Neural-network predictions (not first-principles results).

ML-r2SCAN+rVV10 predicts that a-Y2O3-HfO2 (molar ratio 37.9:62.1) (remark: a learned potential made the glass) has a Young's modulus of 128 GPa.
ML-r²SCAN gives an amorphous SiO2/HfO2 gate stack with 75% Ge–25% Ga oxide dipole layer (remark: a learned potential made the glass; this method failed a lab check; the HfO2 is largely crystalline) a threshold shift of -0.006 V.
ML-r2SCAN with HSE06 band edges predicts that TaRh3 on AlN(10-10) (remark: this method failed a lab check) has an electron barrier of 2.93 eV.
an ML model of the study of adsorption in HSE06 (starting from r2SCAN's structures) gives the (0 1 0) surface plane of NbPdSi (No. 63) an adsorption energy of H by HSE06 of -0.35 eV.